Machine-learning estimates, not calculations

Compound & Theory & Work of separation [J/m2] \\
\hline
Zr(0001) grown on Nb$_{3}$B$_{2}$(111) & ML-estimated r²SCAN+rVV10 & 4.43 \\
SrTiO$_{3}$(100) grown on NaTmS$_{2}$(10-14) & ML-estimated r²SCAN+rVV10 & 1.73 \\
Ni$_{5}$Ge$_{3}$(100) grown on Au(110) & ML-estimated r²SCAN+rVV10 & 2.65 \\
ThNi$_{2}$(0001) grown on CuAl(11-2) & ML-estimated r²SCAN+rVV10 & 4.08 \\